ML estimates for possibly hypothetical materials (not calculations).

We ran ML-r2SCAN on TaMnPt₂ [I4/mmm] and found that its predicted energy gap including spin-orbit interaction is 0.00 eV.
When Pd₃S₄ [R3̄m] is calculated with ML-r2SCAN+rVV10, the resistivity–mean free path product (ρλ) is 21.6 ×10⁻¹⁶ Ω m².